Approximate values from a learned model for materials that may not exist.

Compound & Symmetry & Functional & Remark & Result \\
\hline
LuSb3O6 & Pc & ML-r2SCAN+U & - & bulk modulus 41.3 GPa \\
CdZn2BeTe4 & P-42m & ML-hybrid DFT (HSE06) & - & predicted band gap 2.40 eV \\
ordered Ca0.75Sr0.25O & I4/mmm & ML-DFT (r2SCAN) & - & static permittivity 17.4 \\
PtCoO2 on InGaP2(001) & - & ML-r2SCAN with HSE06 band edges & this method failed a lab check & electron barrier 0.76 eV \\
NiZnAlO3(311) surface & Fd-3m & ML-DFT (r2SCAN) & - & surface energy 1.19 J/m2 \\
NaK7As8O24 & I-4m2 & ML-DFT (r2SCAN) & - & predicted band gap 3.63 eV \\
Pd19Ni7Ga10VLa7 & P-3m1 & ML-DFT (r2SCAN) & - & plasma frequency 2.43 eV \\
Nb3C3Sb & Cm & ML-DFT (r2SCAN) & - & bulk modulus 177 GPa \\